Learned estimates of DFT results for real and hypothetical materials (not simulated directly):

Calculations on CsI2 [I4/mmm] with ML-r2SCAN+rVV10 yield a cv at 298 K of 0.19 J g⁻¹ K⁻¹. With ML-r2SCAN+rVV10, we obtain for Y2Se2S [R-3m] a cv at 298 K of 0.32 J g⁻¹ K⁻¹. Calculations on Ba4SbPO [I4mm] with ML-r²SCAN yield a cv at 298 K of 0.23 J g⁻¹ K⁻¹. With ML-r²SCAN, we obtain for Ag4UO5 [I4/m] a cv at 298 K of 0.29 J g⁻¹ K⁻¹. With ML-r²SCAN, we obtain for LiMg2GaSe4 [I-42m] a cv at 298 K of 0.42 J g⁻¹ K⁻¹. Calculations on Cs2Se3 [Cmc21] with ML-r2SCAN+rVV10 yield a cv at 298 K of 0.24 J g⁻¹ K⁻¹. With ML-r²SCAN, we obtain for KHgAsO4 [I-4] a cv at 298 K of 0.36 J g⁻¹ K⁻¹. Calculations on PdCr2O6 [Pnnm] with ML-r2SCAN+U yield a cv at 298 K of 0.51 J g⁻¹ K⁻¹. Calculations on ordered SmSc7Te8.5Se3.5 [Cm] with ML-r2SCAN+rVV10 yield a cv at 298 K of 0.26 J g⁻¹ K⁻¹. With ML-r2SCAN+U, we obtain for Si2GePd6O18 [C2/m] a cv at 298 K of 0.44 J g⁻¹ K⁻¹. With ML-r²SCAN, we obtain for Pt4Se [P-421c] a cv at 298 K of 0.14 J g⁻¹ K⁻¹. With ML-r²SCAN, we obtain for SrAl2Se2S2 [Cccm] a cv at 298 K of 0.43 J g⁻¹ K⁻¹. Calculations on CdMnSe2 [Pna21] with ML-r²SCAN yield a cv at 298 K of 0.30 J g⁻¹ K⁻¹. With ML-r²SCAN, we obtain for Ca2Ti3O8 [C2/m] a cv at 298 K of 0.70 J g⁻¹ K⁻¹. With ML-r2SCAN+rVV10, we obtain for BaScZn3AgPo3Te3 [P4bm] a cv at 298 K of 0.20 J g⁻¹ K⁻¹. With ML-r²SCAN, we obtain for Ca2Ac3BiO10 [Pmc21] a cv at 298 K of 0.30 J g⁻¹ K⁻¹. Calculations on V3ZnInBi2O12 [P-31c] with ML-r2SCAN+U yield a cv at 298 K of 0.39 J g⁻¹ K⁻¹. With ML-r2SCAN+rVV10, we obtain for Sb2Se2S [R-3m] a cv at 298 K of 0.28 J g⁻¹ K⁻¹. Calculations on FrReF8 [P4/nmm] with ML-r²SCAN yield a cv at 298 K of 0.36 J g⁻¹ K⁻¹. With ML-r2SCAN+rVV10, we obtain for Tl5Se2Br [I4/mcm] a cv at 298 K of 0.16 J g⁻¹ K⁻¹. With ML-r²SCAN, we obtain for Cu8Ag2Sn4Pd2S15 [C2] a cv at 298 K of 0.37 J g⁻¹ K⁻¹. Calculations on Mg2Ge5N8 [Cc] with ML-r²SCAN yield a cv at 298 K of 0.49 J g⁻¹ K⁻¹. With ML-r2SCAN+rVV10, we obtain for ordered CaTe0.2S0.8 [I4/m] a cv at 298 K of 0.51 J g⁻¹ K⁻¹. With ML-r²SCAN, we obtain for La2Nb3CN3 [C2221] a cv at 298 K of 0.30 J g⁻¹ K⁻¹.